Estimates from a network trained on simulations

ML-DFT (r2SCAN) predicts that TiW4 (C2/m) has an ε2 at 633 nm of 25.1.